| Compound | Space group | System | Theory | Remark | Result |
|---|---|---|---|---|---|
| BaNaO6WY | P21 | - | ML-HSE06, on the structure from r2SCAN+U | - | high-frequency dielectric constant 3.94 |
| CuEr2RbS4 | Cmcm | - | ML-r2SCAN | - | Tr(κL)/3 of the isotopically pure material at 300 K (BTE, r2SCAN functional) 3.18 W/(m K) |
| interface of GaP with In0.125Al0.875As0.875P0.125 on InP(001) | - | - | ML-HSE06 + spin-orbit coupling | this method failed a lab check | band offset VBM(GaP) − VBM(In0.125Al0.875As0.875P0.125) 0.34 eV |
| BaSrAsXeBr3 | P21/c | - | ML-r2SCAN+rVV10 | - | effective mass of electrons 0.65 m_e |
| CuGe2O6Sr | P21/c | - | ML-r2SCAN | - | effective mass (holes) 14.8 m_e |
| amorphous Y0.57Hf0.3Zr0.13O1.71 | - | - | ML-r2SCAN+rVV10 | a learned potential made the glass | density 6.53 g/cm^3 |
| Ca2FeMnMo2O10 | P1 | - | ML-r2SCAN+U | - | effective mass (holes) 6.5 m_e |
| single-layer MoSi2N4 in contact with IrO2(110) | - | - | ML-r2SCAN+rVV10 with HSE06 band edges | this method failed a lab check | n-type Schottky barrier height 1.63 eV |
| amorphous yttrium silicon oxynitride (Y0.54Si0.46O1.093N0.425) | - | - | an ML model of a learned potential | - | density 4.21 g/cm^3 |
| amorphous TiZrOx (Ti:Zr = 87:13) | - | - | ML-r2SCAN+rVV10 | a learned potential made the glass | density 4.17 g/cm^3 |
| TbNbO4 | P2/c | - | ML-r2SCAN, quasi-harmonic to first order | - | r2SCAN-calculated average linear thermal expansivity at T = 300 K 7.8 10⁻⁶/K |
| amorphous S0.33As0.32Ge0.27Se0.08 | - | - | an ML model of a learned potential | - | density 3.75 g/cm^3 |
| VPt2–ZnTe(001) interface | - | - | ML-r2SCAN with HSE06 band edges | this method failed a lab check | n-type Schottky barrier height 1.43 eV |
| AsLa9Pt24Sb2 | R3m | - | ML-r2SCAN | - | ħω_p 2.04 eV |
| YIn2Ni4Sn3Rh2 | I4mm | (112) surface | ML-r2SCAN | - | work function 4.25 eV |
| Co2NiRh | I4/mmm | (112) slab | ML-PBEsol | - | surface energy 2.35 J m-2 |
| CdMg2Se4Zn | I-42m | H interstitial defect, in the growth limit that most favours this defect | ML-r2SCAN with HSE06 band edges | further charges may be stable | formation energy (EF = Eg/2) 1.71 eV |
| Na6Co4O9Cl | Cm | - | ML-HSE06 | - | predicted energy band gap 2.10 eV |
| CaO4Zn3 | Pmn21 | - | ML-r2SCAN | - | shear modulus 27.4 GPa |
| amorphous Si76Ta21Y3 oxynitride with 6% N | - | - | an ML model of a learned potential | - | density 3.38 g/cm^3 |
| AuBaSe3Y | P21/m | (011) slab, from the bulk band edges | ML-r2SCAN+rVV10 | - | E_vac − E_VBM 4.90 eV |
| SrAl2 | Cmce | neutral Sr vacancy, Sr-rich | ML-r2SCAN | - | ΔEf 2.27 eV |
| amorphous Si44Y35Al21 oxynitride with 68% N | - | - | ML-r2SCAN+rVV10 | a learned potential made the glass | density 3.93 g/cm^3 |
| Al5CaZn2 | Immm | - | ML-r2SCAN | - | ΔHf -0.16 eV atom⁻¹ |